# Output of a DFT surrogate for real and hypothetical materials (not calculations)

[ML-r2SCAN+rVV10] barium lanthanum platinum telluride (BaLaPtTe₃) in Pmm2, no. 25: unscreened plasma frequency = 2.09 eV
[ML-r2SCAN] intermetallic PtMg₃Au₄ in C2/m, no. 12: unscreened plasma frequency = 6.40 eV
[ML-r2SCAN] silver gold germanide (Ag₂Au₃Ge) in Cmmm, no. 65: unscreened plasma frequency = 6.32 eV
[ML-r2SCAN] intermetallic Ca₆La₉Ga₂Pd₁₂ in Cm, no. 8: unscreened plasma frequency = 1.93 eV
[ML-r2SCAN] europium zinc phosphide (Eu₂ZnP₂) in Cmc2₁, no. 36: unscreened plasma frequency = 0.62 eV
[ML-r2SCAN] KBaAg₂Po₄ in I4mm, no. 107: unscreened plasma frequency = 4.34 eV
[ML-r2SCAN] La32N31S in Pm-3m: unscreened plasma frequency = 1.74 eV
[ML-r2SCAN] intermetallic TiRh₃Ga₂ in Cmmm, no. 65: unscreened plasma frequency = 3.53 eV
[ML-r2SCAN] Sr₃Y₃Si₂₄Ru₈ in C222₁, no. 20: unscreened plasma frequency = 1.82 eV
[ML-r2SCAN] intermetallic Fe₂Re in C2/m, no. 12: unscreened plasma frequency = 3.80 eV
[ML-r2SCAN] lanthanum palladium germanide (LaPdGe₃) in P2/m, no. 10: unscreened plasma frequency = 3.80 eV
[ML-r2SCAN] calcium ruthenium silicide (Ca₂RuSi₂) in C2/m, no. 12: unscreened plasma frequency = 2.58 eV
[ML-r2SCAN+rVV10] lanthanum copper antimonide (LaCu₂Sb₂) in Cmcm, no. 63: unscreened plasma frequency = 4.31 eV
[ML-r2SCAN, from the Fermi surface] intermetallic Ni₂Cu₅Zn₂ in Cm, no. 8: mean plasma frequency = 6.14 eV
[ML-r2SCAN] Ba2Au3In6 in P-62m: unscreened plasma frequency = 3.43 eV
[ML-r2SCAN] intermetallic Pt₅GaTa in P4/mmm, no. 123: unscreened plasma frequency = 2.42 eV
[ML-r2SCAN] ScGa3Ir8Pt4 in Imma: unscreened plasma frequency = 3.64 eV
[ML-r2SCAN] intermetallic PdCu₂Al₃ in P4/mmm, no. 123: unscreened plasma frequency = 6.47 eV
[ML-r2SCAN] intermetallic CaMn₄Al₈ in I4/mmm, no. 139: unscreened plasma frequency = 2.69 eV
[ML-r2SCAN] nickel tin boride (Ni₆Sn₂B) in Amm2, no. 38: unscreened plasma frequency = 3.37 eV
[ML-r2SCAN] intermetallic TaAu₄Al in Cmmm, no. 65: unscreened plasma frequency = 4.81 eV
[ML-r2SCAN] CrFe2Pd9 in P4/mmm: unscreened plasma frequency = 4.20 eV
[ML-r2SCAN] Mg2Fe5In in Pbam: unscreened plasma frequency = 3.81 eV
[ML-r2SCAN] CrTi4N5 in Immm: unscreened plasma frequency = 4.99 eV
[ML-r2SCAN+rVV10, from the Fermi surface] iridium iodide (IrI₄) in P4̄3m, no. 215: mean plasma frequency = 1.92 eV
[ML-r2SCAN] intermetallic TiAl₁₂ in P6₃/m, no. 176: unscreened plasma frequency = 5.11 eV
[ML-r2SCAN] Pd7In in I4/mmm: Drude plasma frequency calculated with r2SCAN = 4.68 eV
[ML-r2SCAN] intermetallic PtSc₄Zn in C2/m, no. 12: unscreened plasma frequency = 2.54 eV
[ML-r2SCAN] intermetallic Fe₇Pd₃ in C2/m, no. 12: unscreened plasma frequency = 5.87 eV
[ML-r2SCAN] intermetallic LaAuCu₁₁ in C2/m, no. 12: unscreened plasma frequency = 4.51 eV
[ML-r2SCAN, from the Fermi surface] intermetallic TaPt₈Al₂ in C2/m, no. 12: mean plasma frequency = 3.14 eV
[ML-r2SCAN] Th₄B₃C₄ in P1̄, no. 2: unscreened plasma frequency = 2.94 eV